Estimates for ideal, clean interfaces

At the ML-estimated r²SCAN+rVV10 level, CoAl(110) deposited on Pd2Si(10−11) (Fe2P type) (remark: this method has passed no lab check, and failed one on pairs that react) shows a work of interfacial separation per unit area of 3.1 J/m².

At the ML-estimated r²SCAN+rVV10 level, MoO2(001) (P42/mnm) on a Co2FeSi(111) (Fm-3m) substrate shows an interface separation energy of 3.2 J/m².